Surrogate-model predictions

Within ML-estimated r²SCAN+rVV10, ZnGeAs2 (110) covered by Sr2Nb2O7 (010) is found to have a work of separation W_sep of 0.75 J/m^2. Ag (001) in contact with KBr (001) was studied in ML-estimated r²SCAN+rVV10 (remark: this method failed a lab check: a work of adhesion's change between two substrates), where its work of separation W_sep equals 0.38 J/m^2. Within ML-estimated r²SCAN+rVV10, Tb (10-11) covered by V3Sn (100) is found to have a work of separation W_sep of 2.94 J/m^2. BaHfN2 (001) covered by ScAl3 (111) was studied in ML-estimated r²SCAN+rVV10 (remark: this method failed a lab check: work of separation), where its work of separation W_sep equals 0.85 J/m^2. BaSb2O6 (10-12) covered by NiB (010) was studied in ML-estimated r²SCAN+rVV10 (remark: this method failed a lab check: work of separation), where its work of separation W_sep equals 1.17 J/m^2. MgSiN2 (010) covered by InBO3 (10-11) was studied in ML-estimated r²SCAN+rVV10, where its work of separation W_sep equals 1.7 J/m^2. Within ML-estimated r²SCAN+rVV10, TbMg (100) covered by Nb3Au (100) is found to have a work of separation W_sep of 3.36 J/m^2. Pd (111) covered by Ti2InN (0001) was studied in ML-estimated r²SCAN+rVV10, where its work of separation W_sep equals 5.68 J/m^2. ScPd3 (111) covered by TbZn (110) was studied in ML-estimated r²SCAN+rVV10, where its work of separation W_sep equals 3.02 J/m^2. Within ML-estimated r²SCAN+rVV10, Si (111) covered by NdCd (110) (remark: this method failed a lab check: work of separation) is found to have a work of separation W_sep of 2.53 J/m^2. Y2C (0001) covered by LuRh2 (111) was studied in ML-estimated r²SCAN+rVV10, where its work of separation W_sep equals 3.66 J/m^2. CdSiAs2 (110) covered by Co2FeSi (111) was studied in ML-estimated r²SCAN+rVV10 (remark: this method failed a lab check: work of separation), where its work of separation W_sep equals 2.92 J/m^2. Within ML-estimated r²SCAN+rVV10, ZnGeP2 (110) covered by MgF2 (100) is found to have a work of separation W_sep of 0.27 J/m^2. NaI (110) covered by BaBiO3 (10-1) was studied in ML-estimated r²SCAN+rVV10, where its work of separation W_sep equals 0.56 J/m^2. Within ML-estimated r²SCAN+rVV10, CoAl (110) in contact with LaGaO3 (120) (remark: this method failed a lab check: a work of adhesion's change between two substrates) is found to have a work of separation W_sep of 1.35 J/m^2. P63/mmc Ho(0001) on P-3m1 Pr2O2S(0001) was studied in ML-estimated r²SCAN+rVV10 (remark: this method failed a lab check: work of separation), where its work of separation W_sep equals 1.76 J/m^2. ZrTe3 (10-1) covered by ScAs (100) was studied in ML-estimated r²SCAN+rVV10, where its work of separation W_sep equals 0.67 J/m^2. Within ML-estimated r²SCAN+rVV10, CsN3 (101) covered by PtSb (10-11) (remark: this method failed a lab check: work of separation) is found to have a work of separation W_sep of 0.57 J/m^2. Ir (111) covered by LuS (100) was studied in ML-estimated r²SCAN+rVV10, where its work of separation W_sep equals 3.33 J/m^2. I-42d CdSnAs2(100) on R-3m CuGaO2(01-12) was studied in ML-estimated r²SCAN+rVV10, where its work of separation W_sep equals 0.55 J/m^2. Within ML-estimated r²SCAN+rVV10, Na (110) in contact with SrO (001) (remark: this method failed a lab check: a work of adhesion's change between two substrates) is found to have a work of separation W_sep of 0.37 J/m^2. Within ML-estimated r²SCAN+rVV10, Ru2Si (100) covered by Tc (0001) is found to have a work of separation W_sep of 4.86 J/m^2. LaPb3 (100) covered by NbRh3 (100) was studied in ML-estimated r²SCAN+rVV10, where its work of separation W_sep equals 3.04 J/m^2. Within ML-estimated r²SCAN+rVV10, Cd (0001) in contact with ReO3 (110) (remark: this method has passed no lab check, and failed one on pairs that react) is found to have a work of separation W_sep of 0.58 J/m^2.